At the ML-r²SCAN level, As1 La1 O7 Ta1 Te1 (P-3m1, trigonal) shows a ΔHf of -2.28 eV/atom. According to ML-r²SCAN, Au2 S1 Se1 Sr1 (Cmcm, orthorhombic) has a ΔHf of -0.95 eV/atom. According to ML-r2SCAN+U, Ba2 Ni1 O6 Te1 (Cmc21, orthorhombic) has a ΔHf of -2.16 eV/atom. According to ML-r2SCAN+rVV10, zinc tin phosphide (Zn3Sn3P4) (P-421m, tetragonal) has a ΔHf of -0.15 eV/atom. At the ML-r²SCAN level, Ba3PdAu intermetallic (C2/m, monoclinic) shows a ΔHf of -0.55 eV/atom. At the ML-r2SCAN+U+rVV10 level, NaW2O2Cl6 (Imm2) shows a ΔHf of -1.49 eV/atom. According to ML-r²SCAN, MgNi2Be3 (P63/mmc) has a ΔHf of -0.20 eV/atom. According to ML-r2SCAN+rVV10, Ta2CdO4F6 (Pmm2) has a ΔHf of -2.80 eV/atom.